Estimates for ideal, clean interfaces

Crystal & Functional & Remark & Work of separation [J m-2] \\
\hline
Ag(001) on PbF2(111) (fluorite structure) & ML-r2SCAN+rVV10 & this method failed a lab check: a work of adhesion's change between two substrates & 0.6 \\
Pm-3m LaPb3(111) on P-3m1 Sc2C(0001) & ML-r2SCAN+rVV10 & - & 2.4 \\
Pm-3m LaZn(100) on Cmcm TiSi2(010) & ML-r2SCAN+rVV10 & - & 2.9 \\
Pm-3m PrMg(111) on Pm-3m NbIr3(100) & ML-r2SCAN+rVV10 & - & 4.1 \\
Co$_{2}$AlSi$_{2}$(11$\bar{2}$0) [P$\bar{3}$m1]/dimolybdenum carbide (010) [Pbcn] stack & ML-r2SCAN+rVV10 & - & 3.8 \\
FeNi(100) [P4/mmm]/calcium oxide (100) [Fm$\bar{3}$m] stack & ML-r2SCAN+rVV10 & this method failed a lab check: work of separation & 1.2 \\
zirconia(100) [P4$_{2}$/nmc]/zinc sulfide (110) [F$\bar{4}$3m] stack & ML-r2SCAN+rVV10 & - & 0.7 \\
P63/m Ti3Se4(11-20) on C2/m Nb2Se(001) & ML-r2SCAN+rVV10 & - & 0.4 \\
Ni$_{2}$In$_{3}$(0001) [P$\bar{3}$m1]/lutetium monosulfide (100) [Fm$\bar{3}$m] stack & ML-r2SCAN+rVV10 & - & 1.5 \\
Cu$_{2}$ZnSiTe$_{4}$(001) [I$\bar{4}$2m]/tellurium(10$\bar{1}$0) [P3$_{1}$21] stack & ML-r2SCAN+rVV10 & - & 0.4 \\
Fm-3m Co(111) on Fm-3m Li2O(111) & ML-r2SCAN+rVV10 & this method failed a lab check: work of separation & 0.7 \\
indium fluoride (0001) [R$\bar{3}$c]/selenium(10$\bar{1}$0) [P3$_{1}$21] stack & ML-r2SCAN+rVV10 & - & 0.3 \\
molybdenum disulfide (0001) [P6$_{3}$/mmc]/AlGaAs$_{2}$(112) [P$\bar{4}$m2] [zincblende (110)] stack & ML-r2SCAN+rVV10 & - & 0.3 \\
nickel arsenide (10$\bar{1}$0) [P6$_{3}$/mmc]/YPt$_{2}$(110) [Fd$\bar{3}$m] stack & ML-r2SCAN+rVV10 & - & 2.2 \\
dicobalt silicide (100) [Pnma]/VNi$_{3}$(001) [I4/mmm] stack & ML-r2SCAN+rVV10 & - & 6 \\
copper dialuminide (110) [I4/mcm]/AuSn(10$\bar{1}$0) [P6$_{3}$/mmc] stack & ML-r2SCAN+rVV10 & - & 1.7 \\
Mo$_{3}$Al$_{2}$C(110) [P4$_{1}$32]/trinickel silicide (110) [Pm$\bar{3}$m] stack & ML-r2SCAN+rVV10 & - & 4.9 \\
VTc(110) [Pm$\bar{3}$m]/thallium(10$\bar{1}$0) [P6$_{3}$/mmc] stack & ML-r2SCAN+rVV10 & - & 2.1 \\
strontium sulfide (100) [Fm$\bar{3}$m]/ruthenium diselenide (100) [Pa$\bar{3}$] stack & ML-r2SCAN+rVV10 & - & 0.7 \\
nickel monosilicide (111) [Pnma]/LiC(101) [Immm] stack & ML-r2SCAN+rVV10 & this method failed a lab check: work of separation & 1.3 \\
V$_{3}$B$_{2}$(110) [P4/mbm]/potassium antimonide (0001) [P6$_{3}$/mmc] stack & ML-r2SCAN+rVV10 & this method failed a lab check: work of separation & 1 \\
PrMg$_{2}$(100) [Fd$\bar{3}$m]/tantalum carbide (100) [Fm$\bar{3}$m] stack & ML-r2SCAN+rVV10 & - & 2.3 \\
strontium(111) on top of yttrium fluoride (111) & ML-r2SCAN+rVV10 & this method failed a lab check: a work of adhesion's change between two substrates & 0.8 \\
Pm-3m NbO(100) on I4/mcm Ta2Ni(110) & ML-r2SCAN+rVV10 & - & 4.5 \\
Zr$_{3}$Al$_{3}$C$_{5}$(0001) [P6$_{3}$/mmc]/Ti$_{5}$Se$_{4}$(110) [I4/m] stack & ML-r2SCAN+rVV10 & - & 1.2 \\
P4132 Ta3Al2C(100) on I41/a CaMoO4(112) & ML-r2SCAN+rVV10 & this method failed a lab check: work of separation & 1.9 \\
yttrium antimonide (100) [Fm$\bar{3}$m]/molybdenum mononitride (10$\bar{1}$0) [P6$_{3}$mc] stack & ML-r2SCAN+rVV10 & - & 1.7 \\
Pnma PdSi(011) on P4/mmm NbRu(101) & ML-r2SCAN+rVV10 & - & 3.5 \\
strontium titanate (100) [Pm$\bar{3}$m]/calcium stannate (010) [Pnma] stack & ML-r2SCAN+rVV10 & - & 3 \\
lanthanum oxybromide (001) [P4/nmm]/RbSmS$_{2}$(0001) [R$\bar{3}$m] stack & ML-r2SCAN+rVV10 & - & 0.2 \\
Pm-3m ScRh3(100) on P63/mmc AuSn(10-10) & ML-r2SCAN+rVV10 & - & 2.8 \\
palladium monosilicide (101) [Pnma]/Sr$_{4}$P$_{2}$O(001) [I4/mmm] stack & ML-r2SCAN+rVV10 & this method failed a lab check: work of separation & 1.3 \\